Neither calculated nor measured, every value below is a machine-learned model's estimate of what the named method would find. Some random noise has been added.

What does ML-r2SCAN give for the relaxed interfacial work of separation of an interface holding Si at a coverage of 1/2 ML between Ir(001) and zabuyelite-type Li2CO3(001) (remark: not checked against measurements)? 0.0 J/m².
Note on a film of Mo(110) on SiO2(100) (rutile structure) with N at 12.0 atoms per nm² at the interface (remark: not checked against measurements): work of separation with ML-r2SCAN is 0.5 J/m2.
Note on the interface between Ru(0001) and Sr-ended orthorhombic perovskite-type SrSnO3(010) containing an amount of Cr equivalent to 0.33 ML (remark: not checked against measurements): relaxed work of separation with ML-r2SCAN is about 2.2 J/m2.
Modelling a film of RuAl(110) on W2C(101) (ζ-Fe2N structure) with 1.3e15 atoms/cm² of B at the interface (remark: this method has passed no lab check, and failed one on pairs that react) with ML-r2SCAN+rVV10, one finds that the relaxed adhesion energy (work per area to split the interface, minimized over which surface keeps the impurity) is 3.7 J/m2.
At the ML-r2SCAN+rVV10 level, the impurity-modified work of separation for La(001) on GaN(11-20) (wurtzite structure) with Al impurities at 2.6e14 cm⁻² trapped beneath the film (remark: this method failed its lab check) is 2.9 J/m2.
ML-r2SCAN+rVV10 predicts the relaxed separation energy per unit area for Au(111)/corundum-type Ga2O3(11-20) with 11.7 C atoms per square nanometre between film and substrate (remark: this method failed a lab check: a work of adhesion's change between two substrates) to be 0.7 J/m².
Q: What is the ML-r2SCAN interfacial work of separation for a film of Ir(111) on Ti-ended Mn5Si3-type Ti5Si3(10-11) with N at 5.7 atoms per nm² at the interface (remark: not checked against measurements)? A: 3.2 J/m².
ML-r2SCAN predicts the work of separation for Os(0001) in contact with Nb2O5(111) (B-type pentoxide structure) across an interface containing an amount of Zr equivalent to 1/2 ML (remark: not checked against measurements) to be about 2.8 J/m².
We consider the interface between Ag(001) and paratellurite-type TeO2(101) containing C at 2.3 atoms per nm² (remark: this method failed a lab check: a work of adhesion's change between two substrates), for which the ML-r2SCAN+rVV10 relaxed work of adhesion is 0.38 J/m2.
Based on ML-r2SCAN+rVV10, the relaxed film-substrate work of separation for the Ag(001)/Fe2P-type Pd2Si(11-21) stack with 0.70 ML of N between the layers (remark: this method has passed no lab check, and failed one on pairs that react) is estimated at 1.37 J/m².
For the relaxed work of separation for bixbyite-type Sc2O3(110) coated with Zr(0001), with an amount of B equivalent to 1/4 ML at the boundary (remark: not checked against measurements), the ML-r2SCAN value is 2.0 J/m2.
Entry for the interface between CuAu(101) and Ti-ended aluminium diboride-type TiB2(0001) containing Mn at a coverage of 0.56 ML (remark: this method has passed no lab check, and failed one on pairs that react): ML-r2SCAN+rVV10 relaxed separation energy per unit area = about 3.8 J/m².
The ML-r2SCAN number for the relaxed separation work of the Ru(0001)/γ-LiAlO2-type LiAlO2(100) boundary decorated with 13.5 H atoms per square nanometre (remark: not checked against measurements) is 0.2 J/m2.
Result for the Cu(111)/TaSi2(0001) (C40 structure) interface after the addition of C at a dose of 8.9e14 cm^-2 (remark: not checked against measurements), ML-r2SCAN level, work of separation (relaxed separated slabs minus the joined interface, per unit area, with the impurity on its preferred side): 2.18 J/m2.
With the ML-r2SCAN+rVV10 functional, the interfacial work of separation for the Ag(111)-on-Mo5Si3(101) (W5Si3 structure) interface carrying a sheet density of 2.9e14 S atoms per cm² (remark: this method has passed no lab check, and failed one on pairs that react) works out to 1.30 J/m².
According to ML-r2SCAN+rVV10, the work of separation after relaxation for the W(110)/B-ended ScB2(11-21) (aluminium diboride structure) interface after the addition of N at a coverage of 0.25 ML (remark: this method has passed no lab check, and failed one on pairs that react) equals about 4.2 J/m2.
